# Neural-network predictions for possibly hypothetical materials (not first-principles results)

ML-DFT-r2SCAN run on (HfO2)0.824(Al2O3)0.112(B2O3)0.065 glass (remark: a learned potential made the glass) finished: static dielectric constant ε0 = 15.7
ML-DFT-r2SCAN run on (B2O3)0.307(PbO)0.562(SiO2)0.131 glass (remark: a learned potential made the glass) finished: static dielectric constant ε0 = 12.4
ML-DFT-r2SCAN run on a-Ge0.86Mg0.14Ox (remark: a learned potential made the glass) finished: static dielectric constant ε0 = 6.97
ML-DFT-r2SCAN run on amorphous Al67Hf26Zr7 oxynitride with 41% N (remark: a learned potential made the glass) finished: static dielectric constant ε0 = 14.2